Machine-learning estimates.

- tetragonal BaY2CoO5 (space group No. 140), at 300 K: ML-DFT-r2SCAN lattice contribution to the thermal conductivity 3.28 W/mK
- amorphous Ta79W14Ti7 oxide: ML-r2SCAN with HSE06's shift (remark: a learned potential made the glass; this method failed a lab check) n(633 nm) 2.090